Machine-learning estimates, not calculations

Within ML-HSE06, Sc at a Mg site next to Zr at a Mg site in rock-salt MgO is found to have a binding energy with pair and constituents neutral of 0.58 eV.